Approximate values from a learned model.

[ML-HSE] Ag2 Hg1 S4 Si1 (space group #121): ion-clamped dielectric constant = 6.13
[ML-HSE] C7H13EuN2O12 (space group #2): ion-clamped dielectric constant = 2.54
[ML-r2SCAN and r2SCAN+rVV10] Ba3PdS2 (space group Immm): ion-clamped dielectric constant = 6.19
[ML-r²SCAN] NaLuO2 (sodium lutetium oxide) (space group #62): high-frequency dielectric constant ε∞ (r2SCAN) = 3.39
[ML-HSE] Ca7Bi3S5Cl13 (space group P-1): ion-clamped dielectric constant = 3.74
[ML-HSE] Cs4 Pa3 S14 Sr2 U1 (space group #148): ion-clamped dielectric constant = 4.91
[ML-r²SCAN] BaTm2ZnO5 (barium thulium zinc oxide) (space group #62): high-frequency dielectric constant ε∞ (r2SCAN) = 4.18
[ML-r2SCAN and HSE06] Cs2 Cu2 O11 Si4 (space group #2): ion-clamped dielectric constant = 2.55
[ML-HSE] P2 S8 Zn3 (space group #118): ion-clamped dielectric constant = 4.95
[ML-HSE] As1 Fe1 Ge1 O6 (space group #102): ion-clamped dielectric constant = 4.57
[ML-HSE] Ba2BiV3O11 (barium bismuth vanadium oxide) (space group #2): ion-clamped dielectric constant = 3.78
[ML-r2SCAN and HSE06] K4TiTe5 (potassium titanium telluride) (space group #87): ion-clamped dielectric constant = 7.21
[ML-r²SCAN] NaY5W12O32 (sodium yttrium tungsten oxide) (space group #10): ion-clamped dielectric constant = 5.40
[ML-r2SCAN and r2SCAN+rVV10] CuAlSnTe4 (space group I-4): ion-clamped dielectric constant = 11.3
[ML-HSE] HgBr2 (mercury(II) bromide) (space group #72): ion-clamped dielectric constant = 4.03
[ML-HSE] N8 O6 P6 Sr3 (space group #147): ion-clamped dielectric constant = 3.39
[ML-HSE] Cs2RbTlF6 (cesium rubidium thallium fluoride) (space group #225): ion-clamped dielectric constant = 2.16
[ML-r²SCAN] Na6ZnO4 (sodium zinc oxide) (space group #137): high-frequency dielectric constant ε∞ (r2SCAN) = 2.93
[ML-r2SCAN+U and HSE06] RbAlCl4 (space group Pbcm): ion-clamped dielectric constant = 2.39
[ML-r²SCAN] Mn2 Se8 Si3 Sr8 (space group #122): high-frequency dielectric constant ε∞ (r2SCAN) = 6.56
[ML-r2SCAN and r2SCAN+rVV10] MoO3 (molybdenum(VI) oxide) (space group #7): ion-clamped dielectric constant = 5.29
[ML-r2SCAN and r2SCAN+rVV10] Se3 Si1 Tl2 (space group #2): ion-clamped dielectric constant = 7.43
[ML-r2SCAN+U and HSE06] CoLa2SnO6 (space group R3): ion-clamped dielectric constant = 4.33
[ML-HSE] CuMg9O10 (space group C2/m): ion-clamped dielectric constant = 3.17
[ML-HSE] F1 K1 Mg12 O26 S2 Si4 (space group #166): ion-clamped dielectric constant = 2.46
[ML-HSE] AgFeSe2 (space group I-42d): ion-clamped dielectric constant = 8.7
[ML-HSE] Sr2Nb3In6P3O26 (space group P21/m): ion-clamped dielectric constant = 3.56
[ML-r²SCAN] Gd21Y3Ti8O48 (gadolinium yttrium titanium oxide) (space group #82): high-frequency dielectric constant ε∞ (r2SCAN) = 4.87
[ML-r2SCAN+U and HSE06] Na4V2O9 (sodium vanadium oxide) (space group #165): ion-clamped dielectric constant = 3.42
[ML-HSE] Cr5Si2O12 (space group P-1): ion-clamped dielectric constant = 4.19
[ML-r2SCAN and r2SCAN+rVV10] Cs4Bi2O5 (cesium bismuth oxide) (space group #8): ion-clamped dielectric constant = 3.39
[ML-r2SCAN+U and HSE06] B2 Ge1 Mn1 O6 (space group #148): ion-clamped dielectric constant = 3.27